Estimates, from a fitted model

# ML-estimated Debye temperature [kelvins]; ML-estimated formation energy [eV atom⁻¹]; ML-estimated highest phonon frequency [cm⁻¹]
hexagonal Co₂Nb₉S₆ (No. 189), 334 -0.8 400
ZnSiSb₂, 280 -0.06 350
Er3Al6In2Rh6, 313 -0.9 360
BaGe3Au, 263 -0.47 200
V₂CuC, 454 -0.27 650
LaAl₀.₃Ni₄.₇, 370 -0.29 310
TiZnCu₂Sb₂, 286 -0.30 250
DyMnB₄, 751 -0.65 900
Ta₁.₀₃Se₁.₉₅F₀.₀₅, 197 -0.9 290
Mn₂.₆₆Rh₄.₂₅Co₀.₇₅B₂, 364 -0.39 520
OSeTi, 298 -2.2 580
Ti₀.₇₉Cr₂.₂₁, 541 -0.05 380
CLa, 279 -0.42 710
CaGa₀.₁₅Ni₄Sb₁₁.₈₅, 265 -0.27 230
LaO, 357 -3.1 300
Ca₀.₉₈Sr₀.₀₂Fe₂P₂, 393 -0.8 390